Neural-network predictions (not first-principles results).

1. Rb7NbAs4 (#31): ML-r²SCAN+rVV10 predicted band gap 1.24 eV
2. LuScGa2O6 (#11): ML-DFT-HSE06 static dielectric constant 17.8
3. ThNiIn (#189), neutral point defect Vac_In, In-rich limit: ML-DFT-r2SCAN formation energy 2.29 eV
4. (11-22)-oriented Sr4Cd3Si5 surface (#194): ML-DFT-r2SCAN surface energy 0.80 J/m²
5. (0001)-oriented LaBeTlTe4Se surface (#166): ML-r²SCAN+rVV10 surface energy 0.19 J/m²
6. YAl3Sn3 (R-3), (11-23) surface: ML-DFT-r2SCAN work function 4.12 eV
7. titanium (Ti) (#194), Ga at infinite dilution: ML-DFT-r2SCAN heat of solution from its element -1.15 eV
8. PdTiO4 (I41md), (310) surface: ML-r²SCAN+U ionization potential 7.20 eV
9. TlCu7S4 (#85): ML-DFT-r2SCAN formation energy -0.25 eV per atom
10. ScNiZnIn (#216): ML-DFT-r2SCAN shear modulus 44.2 GPa
11. MgRu3Ga2 (#123): ML-DFT-r2SCAN bulk modulus 187 GPa
12. (105)-oriented TaAg2 surface (#139): ML-DFT-r2SCAN surface energy 1.56 J/m²
13. sodium dipotassium citrate (C6H5K2NaO7) (#2), (1-11) facet, from the bulk band edges: ML-DFT-HSE06 ionization potential 6.51 eV
14. Rb3BiTe3 (#15): ML-r²SCAN+rVV10 formation energy -0.93 eV per atom
15. CaPdP2O7 (#74), point defect La_Ca: ML-r²SCAN with HSE06 band edges (remark: further charges may be stable) transition level above valence band (+1/0) 1.93 eV
16. RbLiTiCl3F3 (P-1): ML-r²SCAN+rVV10 predicted band gap 2.87 eV
17. beryllium (Be) (#194), Y at infinite dilution: ML-DFT-r2SCAN heat of solution from its element 2.90 eV
18. ZrVSi deposited on Si(111), with segregated Ga: ML-r²SCAN with HSE06 band edges (remark: this method failed a lab check) electron barrier 0.45 eV
19. BeB2O4 (P21/m): ML-DFT-r2SCAN shear modulus 155 GPa
20. BaCa5Zn4 (#123): ML-DFT-r2SCAN bulk modulus 26.7 GPa
21. InSb with an amorphous Lu0.9Sc0.1O1.5 overlayer: ML-r²SCAN with hybrid band edges (remark: a learned potential made the glass; this method failed a lab check) electron barrier 3.05 eV
22. Ni2ZnAl (#225): ML-DFT-r2SCAN bulk modulus 175 GPa
23. Ba14CoHf12TaO42 (P3m1): ML-r²SCAN+rVV10 mean electron effective mass 8.2 electron masses
24. Ta2Nb3O12 (Pbcn): ML-DFT-r2SCAN predicted band gap 0.00 eV